These calculated values have been blurred a little, so none is exact.

Density functional theory with approximate DFT (r2SCAN) puts the segregation energy normalized by the number of defects for a Σ5(310) grain boundary in W with Cl in hole 1 at -3.51 eV.
At the approximate r2SCAN (Ansatz, relaxing) level, the segregation energy normalized by the number of defects for a Σ11(113) GB in Co with interstitial N at site 1 is about -0.12 eV.
For the Σ5(100) twist GB of Cu with its roomy lattice site vacant, the segregation energy normalized by the number of defects at the approximate r2SCAN (Ansatz, on a learned potential's structure, grain ang: 14, mesh ang: 67, relaxed ang: 9) level of theory is -0.75 eV.
For reference, the approximate LDA (VASP, on a learned potential's structure) segregation energy normalized by the number of defects for a Σ5(210) Rh GB with O_i at site 1 is about -1.56 eV.
In approximate DFT (r2SCAN), the segregation energy normalized by the number of defects associated with a (10-12) GB in ruthenium decorated with C in void 1 and missing its loosely packed Ru atom, in a supercell 2 times the size of the base cell is -0.73 eV.
The segregation energy normalized by the number of defects for a Σ19(116) grain boundary in Mo with S for its roomy atom, according to approximate DFT (r2SCAN), is -2.3 eV.
The approximate LDA (Quantum ESPRESSO, on a learned potential's structure) functional places the segregation energy normalized by the number of defects for a Σ11(113) grain boundary in Rh with H in hole 1 at -0.1 eV.
For a Ru (10-13) grain boundary with C at interstitial site 1 and O at interstitial site 2, the approximate DFT (r2SCAN) segregation energy normalized by the number of defects is -0.8 eV.
The segregation energy normalized by the number of defects that approximate r2SCAN (VASP, on a learned potential's structure, cutoff ev: 450, mesh ang: 32, semicore: True) assigns to a Σ9(114) grain boundary in Mo, second form, with its roomy atom taken out and its tight atom taken out is about -3.4 eV.
